ML estimates for materials that may not exist.

Compound; Symmetry; Functional; Formation energy [eV atom⁻¹]
triclinic Bi3CuGe5MoO18; P1; ML-DFT-r2SCAN; -1.60